## Hf24InGa3Sn4 [P4/mmm]
ML-r2SCAN results
predicted band gap: 0.00 eV

## BaSr$_{4}$MgSnO$_{4}$ [P4/nmm]
ML-r2SCAN results
predicted band gap: 0.00 eV

## NiSi$_{2}$Sb [Cm]
ML-r2SCAN+rVV10 results
predicted band gap: 0.00 eV

## OsNbO$_{4}$ [P2$_{1}$/c]
ML-r2SCAN results
predicted band gap: 0.00 eV

## C$_{20}$H$_{12}$Cl$_{4}$Li$_{2}$ [P2$_{1}$/c]
ML-r2SCAN+rVV10 results
predicted band gap: 2.53 eV

## Nb$_{9}$Fe$_{2}$Ir$_{6}$Pt$_{3}$ [P$\bar{3}$1m]
ML-r2SCAN results
predicted band gap: 0.00 eV

## Na$_{3}$Y$_{2}$HfS$_{6}$ [C2/m]
ML-r2SCAN+rVV10 results
predicted band gap: 0.00 eV

## Ca6ZnAl2 [Immm]
ML-r2SCAN results
predicted band gap: 0.00 eV

## RbAcTa$_{2}$O$_{7}$ [P4/mmm]
ML-r2SCAN results
predicted band gap: 2.73 eV

## TaCr$_{2}$Fe$_{5}$ [I4/mmm]
ML-r2SCAN results
predicted band gap: 0.00 eV

## TaNb4Sb4 [I4/m]
ML-r2SCAN results
predicted band gap: 0.00 eV

## C$_{20}$H$_{24}$S$_{2}$Ti$_{10}$ [P$\bar{1}$]
ML-r2SCAN+rVV10 results
predicted band gap: 0.83 eV